Machine-learning estimates for real and hypothetical materials (not first-principles results):

At the ML-r²SCAN+rVV10 level, Cs₈Ag₂Hg₂WS₈ (P1̄, triclinic) (at T = 300 K) shows an isotopically pure lattice thermal conductivity of 0.299 W/(m K).

According to ML-r2SCAN, K₂Ca₂Si₂O₇ (P3̄1m, trigonal) has a predicted band gap of 5.41 eV.

According to ML-r2SCAN, the (001) surface of Ca2La2O5 (P21/c) has an ionization potential of 4.75 eV.

At the ML-r2SCAN level, crystalline Nb3TiN4 on amorphous Al2O3 (remark: a learned potential made the glass) shows a W_sep (unrelaxed) of 1.22 J m-2.